Estimated by a model fitted to DFT

| Compound | Symmetry | System | Functional | Result |
|---|---|---|---|---|
| α-aluminum oxide | - | lithium–cobalt defect pair (Li_Al–Co_i) | ML-predicted DFT-HSE06 | complex binding energy for (Li_Al-Co_i)⁺² from Li_Al⁰ + Co_i⁺² (> 0 is attractive) 2.24 eV |
| beta-Si3N4 | P63/m | Ga on Si's site next to Si on N's site | ML-estimated DFT-HSE06 | complex binding energy for (Ga_Si-Si_N)⁺⁴ from Ga_Si⁰ + Si_N⁺² + 2 h⁺ (> 0 is attractive) 4.04 eV |
| rhombohedral LAO | - | gold hopping between interstitial positions, 1+ charge state | surrogate DFT-r2SCAN | migration barrier 1.13 eV |
| monoclinic zirconium dioxide | - | sodium–titanium defect pair (Na_Zr–Ti_Zr) | ML-estimated DFT-HSE06 | complex binding energy for (Na_Zr-Ti_Zr)⁻¹ from Na_Zr⁻¹ + Ti_Zr⁰ (> 0 is attractive) 0.55 eV |